These calculated values have been blurred a little, so none is exact

## Hf0.5Zr0.5O2 in hafnia's polar orthorhombic form, with Hf and Zr in alternate (001) planes, La at a site normally held by Hf and W substituting for Hf on neighbouring sites
approximate HSE06 results
remark: some electrons of La_Hf–W_Hf(-4) may be the host's own; some electrons of W_Hf(-3) may be the host's own
pair binding energy at total charge -4: 0.02 eV

## alpha-Al2O3 (space group R-3c), Cl on O's site next to Zr on Al's site
approximate HSE06 results
complex binding energy for total charge 0: 0.72 eV